ML estimates for known or invented materials (not simulated directly).

With ML-r2SCAN+rVV10 with HSE06 band edges, we obtain for I-42d AgInTe2(110) on Immm Rb2PtS2(001) a VBO (film − the substrate) of -0.56 eV.